| Formula | Space group | Case | Theory | Result |
|---|---|---|---|---|
| Tc | P63/mmc | dilute Zn solute | ML-r²SCAN | heat of solution from its element 0.19 eV |
| Au<sub>2</sub>PbP<sub>2</sub> (gold lead phosphide) | Cmcm | (131) face | ML-r²SCAN | work function 4.60 eV |